Estimated by a model fitted to DFT

Q: What does ML-estimated r2SCAN+rVV10 give for Ni3Si(110) [Pm-3m] deposited on W2C(010) [Pbcn]?
A: The ideal work of separation is 5.44 J m-2.

Task: estimate the ML-estimated r2SCAN+rVV10 result for W2C(101) [Pbcn] deposited on Pd3S(110) [Cmcm].
Answer: ideal work of separation 4.28 J m-2

Task: estimate the ML-estimated r2SCAN+rVV10 result for P63/mmc Ti2AlN(0001) on R-3c TeO3(01-12) (remark: this method failed a lab check: work of separation).
Answer: ideal work of separation 10.65 J m-2

Q: What does ML-estimated r2SCAN+rVV10 give for Cr3C(010) [Pnma] deposited on ZrO2(100) [P42/nmc] (remark: this method failed a lab check: work of separation)?
A: The ideal work of separation is 2.71 J m-2.

Task: estimate the ML-estimated r2SCAN+rVV10 result for I4/mcm Pt3Ge(211) on Cmcm ZrGe2(021).
Answer: ideal work of separation 2.81 J m-2

Q: What does ML-estimated r2SCAN+rVV10 give for BaTiF6(11-20) [R-3m] deposited on Rb2PbCl6(111) [Fm-3m]?
A: The ideal work of separation is 0.27 J m-2.

Q: What does ML-estimated r2SCAN+rVV10 give for CoSn2(100) [I4/mcm] deposited on SrMnO3(111) [Pm-3m] (remark: this method failed a lab check: work of separation)?
A: The ideal work of separation is 1.48 J m-2.

Task: estimate the ML-estimated r2SCAN+rVV10 result for P21/m HfTe3(001) on Fm-3m LaTe(100).
Answer: ideal work of separation 1.28 J m-2

Task: estimate the ML-estimated r2SCAN+rVV10 result for P6/mmm AlB2(10-12) on F-43m CdSe(110) (remark: this method failed a lab check: work of separation).
Answer: ideal work of separation 1.09 J m-2

Task: estimate the ML-estimated r2SCAN+rVV10 result for YFeO3(110) [Pnma] deposited on GaF3(01-12) [R-3c].
Answer: ideal work of separation 1.6 J m-2

Q: What does ML-estimated r2SCAN+rVV10 give for RbAlF4(100) [P4/mbm] deposited on Y6WO12(01-12) [R-3]?
A: The ideal work of separation is 1.25 J m-2.

Q: What does ML-estimated r2SCAN+rVV10 give for La(001)/YB6(111) (remark: this method has passed no lab check, and failed one on pairs that react)?
A: The ideal work of separation is 2.14 J m-2.

Task: estimate the ML-estimated r2SCAN+rVV10 result for Pm-3m Ni3Si(110) on P-31c Ti6O(0001).
Answer: ideal work of separation 5.4 J m-2

Q: What does ML-estimated r2SCAN+rVV10 give for HfO2(111) [Fm-3m] deposited on GaN(111)B [F-43m]?
A: The ideal work of separation is 3.08 J m-2.

Q: What does ML-estimated r2SCAN+rVV10 give for CoPt(001) [P4/mmm] deposited on YZn(111) [Pm-3m]?
A: The ideal work of separation is 3.91 J m-2.

Task: estimate the ML-estimated r2SCAN+rVV10 result for TaP(001) [I41md] deposited on Ag2O(100) [Pn-3m] (remark: this method failed a lab check: work of separation).
Answer: ideal work of separation 4.84 J m-2

Task: estimate the ML-estimated r2SCAN+rVV10 result for Tm(0001) [P63/mmc] deposited on RbNdSe2(10-14) [R-3m] (remark: this method failed a lab check: work of separation).
Answer: ideal work of separation 1.29 J m-2

Task: estimate the ML-estimated r2SCAN+rVV10 result for As(0001) [R-3m] deposited on SiO2(101) [P41212] (remark: this method failed a lab check: work of separation).
Answer: ideal work of separation 1.23 J m-2

Task: estimate the ML-estimated r2SCAN+rVV10 result for Al(111) [Fm-3m] deposited on TaC(100) [Fm-3m].
Answer: ideal work of separation 1.65 J m-2

Task: estimate the ML-estimated r2SCAN+rVV10 result for Cu(111) [Fm-3m] deposited on Ag2F(01-11) [P-3m1].
Answer: ideal work of separation 1.99 J m-2

Q: What does ML-estimated r2SCAN+rVV10 give for ThSe2(100) [Pnma] deposited on TiO2(100) [P42/mnm]?
A: The ideal work of separation is 0.42 J m-2.

Task: estimate the ML-estimated r2SCAN+rVV10 result for In(110) [I4/mmm] deposited on CaZn2P2(0001) [P-3m1] (remark: this method failed a lab check: work of separation).
Answer: ideal work of separation 0.76 J m-2

Q: What does ML-estimated r2SCAN+rVV10 give for Pd(001)/Pd2Si(11−21) (remark: this method has passed no lab check, and failed one on pairs that react)?
A: The ideal work of separation is 3.64 J m-2.

Task: estimate the ML-estimated r2SCAN+rVV10 result for Ru5Si3(010) [Pbam] deposited on As2Te3(100) [C2/m] (remark: this method failed a lab check: work of separation).
Answer: ideal work of separation 1.56 J m-2